Estimated by a model fitted to DFT

When Li on In's site next to interstitial N in bixbyite In2O3 (Ia-3) is calculated with ML-HSE06, the binding energy of the -1 complex is 1.95 eV. When a substitutional In impurity at the Ga site neighboring an interstitial vanadium atom in monoclinic gallium oxide is calculated with ML-HSE06, the association energy (positive = bound) for In_Ga[0] + vanadiumᵢ[+3] → (In_Ga-vanadiumᵢ)[+3] is -0.02 eV. We ran ML-predicted HSE06 on S replacing a C atom paired with a Co atom at an interstitial site in 4H-SiC (P63mc) and found that its neutral complex dissociation energy is 0.91 eV. We ran estimated HSE06 on substitutional Te on the Ge site directly beside La occupying one Ge site in germanium and found that its binding energy, neutral complex from neutral partners is 1.61 eV.